Machine-learning estimates, not calculations

[ML-estimated r2SCAN+rVV10] P-3m1 samarium oxysulfide (01-11)/Pmc2₁ AlGaN₂(100) [wurtzite (11-20)] junction: work of separation = 1.6 J/m^2
[ML-estimated r2SCAN+rVV10] P6₂22 niobium digermanide (10-10)/Cmcm hafnium pentatelluride (010) junction: work of separation = 1.04 J/m^2
[ML-estimated r2SCAN+rVV10] Fm-3m HoS(100) on I-4 Cu2ZnSnS4(100) (remark: this method failed a lab check: work of separation): work of separation = 1.27 J/m^2
[ML-estimated r2SCAN+rVV10] Pm-3m nickel monoaluminide (110)/P-31c Ti₃O(10-11) junction: work of separation = 3.25 J/m^2
[ML-estimated r2SCAN+rVV10] Fm-3m lithium hydride (100)/R3m Sb₂TeSe₂(0001) junction: work of separation = 0.27 J/m^2
[ML-estimated r2SCAN+rVV10] Pm-3m SrMg(100) on P3121 BaZnO2(01-12) (remark: this method failed a lab check: work of separation): work of separation = 1.21 J/m^2
[ML-estimated r2SCAN+rVV10] P6₃/mmc nickel arsenide (10-11)/R-3m Ti₈C₅(01-15) junction: work of separation = 3.52 J/m^2
[ML-estimated r2SCAN+rVV10] cerium(001) bonded to V-terminated vanadium diboride (0001) (remark: this method has passed no lab check, and failed one on pairs that react): work of separation = 3.18 J/m^2
[ML-estimated r2SCAN+rVV10] R-3m yttrium oxyfluoride (01-12)/P-3m1 magnesium bromide (0001) junction: work of separation = 0.31 J/m^2
[ML-estimated r2SCAN+rVV10] Pnma Ni2Ge(001) on Pm-3m VTc(110): work of separation = 4.6 J/m^2
[ML-estimated r2SCAN+rVV10] Rh(111) on N-ended MoN(11−20) (δ-MoN structure) (remark: this method has passed no lab check, and failed one on pairs that react): work of separation = 2.83 J/m^2
[ML-estimated r2SCAN+rVV10] Pm-3m MgPd(110) on Pm-3n Nb3Ge(110): work of separation = 2.87 J/m^2
[ML-estimated r2SCAN+rVV10] Pm-3m HfIr₃(110)/I4/m digallium pentatelluride (101) junction (remark: this method failed a lab check: work of separation): work of separation = 2.91 J/m^2
[ML-estimated r2SCAN+rVV10] P6₃/mmc ruthenium(0001)/Fm-3m rhodium(100) junction: work of separation = 5.21 J/m^2
[ML-estimated r2SCAN+rVV10] Fm-3m iridium(111)/Pnma calcium hydride (100) junction (remark: this method failed a lab check: work of separation): work of separation = 2.6 J/m^2
[ML-estimated r2SCAN+rVV10] Fm-3m holmium monotelluride (100)/Pm-3m TiRe(100) junction: work of separation = 2.87 J/m^2
[ML-estimated r2SCAN+rVV10] Im-3m tungsten(111)/Fm-3m diiridium phosphide (111) junction: work of separation = 4.49 J/m^2
[ML-estimated r2SCAN+rVV10] Cmcm Y₃Ge₄(001)/Pbam Y₄C₅(100) junction: work of separation = 1.34 J/m^2
[ML-estimated r2SCAN+rVV10] scandium(0001) bonded to diamond-type carbon(001) (remark: this method failed its lab check): work of separation = 4.77 J/m^2
[ML-estimated r2SCAN+rVV10] Immm Ti₃B₄(001)/Pm-3m neodymium hexaboride (111) junction: work of separation = 2.57 J/m^2
[ML-estimated r2SCAN+rVV10] P6₃/mmc Ti₂GaC(0001)/P6₃mc aluminum nitride (0001)B junction (remark: this method failed a lab check: work of separation): work of separation = 4.83 J/m^2
[ML-estimated r2SCAN+rVV10] Fm-3m yttrium dihydride (110)/Pm-3m TbHg(110) junction: work of separation = 2.06 J/m^2
[ML-estimated r2SCAN+rVV10] R-3m Ca₂PI(10-14)/Fm-3m magnesium silicide (110) junction: work of separation = 0.9 J/m^2
[ML-estimated r2SCAN+rVV10] Fm-3m palladium(111)/P6₃/mmc beryllium(0001) junction: work of separation = 4.66 J/m^2